TiAl7 (Fm-3m)
functional: ML-r2SCAN meta-GGA
second-order elastic constant C11: 133 GPa